amorphous Ge28Si13S59
functional: ML-HSE
remark: a learned potential made the glass
estimated gap without tail states: 2.79 eV

a-Si₀.₆₆Ta₀.₃₄O₁.₁₇₇N₀.₆₆₂
functional: ML-r²SCAN
remark: a learned potential made the glass
estimated band gap including tail states: 2.38 eV

amorphous 48.5MgO·21.2Ta₂O₅·30.3SiO₂
functional: ML-HSE
remark: a learned potential made the glass
estimated band gap including tail states: 5.07 eV

amorphous 63SiO₂·26.5MgO·10.5Sc₂O₃
functional: ML-HSE
remark: a learned potential made the glass
estimated band gap including tail states: 5.59 eV

a-As₃Sb₂₁Te₃₅S₄₁
functional: ML-r2SCAN+D3
remark: a learned potential made the glass
estimated gap without tail states: 1.07 eV

amorphous As16Si6Se78
functional: ML-r2SCAN+D3
remark: a learned potential made the glass
estimated gap without tail states: 1.69 eV

a-Si₈Te₈₀Se₁₂
functional: ML-HSE
remark: a learned potential made the glass
estimated gap without tail states: 1.31 eV

a-As₈Te₇₄Se₁₈
functional: ML-r2SCAN+D3
remark: a learned potential made the glass
estimated gap without tail states: 0.92 eV

amorphous Sb18Si5Se77
functional: ML-r2SCAN+D3
remark: a learned potential made the glass
estimated gap without tail states: 1.21 eV

amorphous 79.5SiO₂·20.5Sc₂O₃
functional: ML-HSE
remark: a learned potential made the glass
estimated band gap including tail states: 5.62 eV

amorphous Si17Ga6Te66As11
functional: ML-HSE
remark: a learned potential made the glass
estimated gap without tail states: 1.51 eV

a-Si₀.₄₄Mg₀.₃₉La₀.₁₇O₁.₃₄₉N₀.₁₁₇
functional: ML-HSE
remark: a learned potential made the glass
estimated band gap including tail states: 4.78 eV

amorphous 52.4SiO₂·28.6SrO·10.7Y₂O₃·8.3Sc₂O₃
functional: ML-HSE
remark: a learned potential made the glass
estimated band gap including tail states: 5.56 eV

amorphous 82.4SiO₂·7Al₂O₃·10.7SrO
functional: ML-HSE
remark: a learned potential made the glass
estimated band gap including tail states: 5.69 eV

a-Ge₁₅As₈Te₁₅Se₆₂
functional: ML-r2SCAN+D3
remark: a learned potential made the glass
estimated gap without tail states: 1.53 eV

a-Si₇As₂S₉₁
functional: ML-HSE
remark: a learned potential made the glass
estimated gap without tail states: 3.35 eV

amorphous Al55Si45 oxynitride with 20% N
functional: ML-r²SCAN
remark: a learned potential made the glass
estimated band gap including tail states: 3.61 eV

amorphous LaSiOxNy (La:Si = 71:29, O:N = 73:27)
functional: ML-r²SCAN
remark: a learned potential made the glass
estimated band gap including tail states: 2.93 eV

a-Ge₄Si₁₅S₈₁
functional: ML-HSE
remark: a learned potential made the glass
estimated gap without tail states: 3.40 eV

amorphous Al42Y32Si26 oxynitride with 23% N
functional: ML-HSE
remark: a learned potential made the glass
estimated band gap including tail states: 4.35 eV

amorphous 36.1Y₂O₃·59.9SiO₂·4.1TiO₂
functional: ML-HSE
remark: a learned potential made the glass
estimated band gap including tail states: 5.17 eV

a-Ga₈Ge₃₀Te₆₂
functional: ML-r2SCAN+D3
remark: a learned potential made the glass
estimated gap without tail states: 0.94 eV

a-Ge₁₄Si₅₈Sb₂₈
functional: ML-HSE
remark: a learned potential made the glass
estimated gap without tail states: 1.66 eV

a-(MgO)₀.₈₁(SrO)₀.₁₉
functional: ML-r²SCAN
remark: a learned potential made the glass
estimated band gap including tail states: 3.28 eV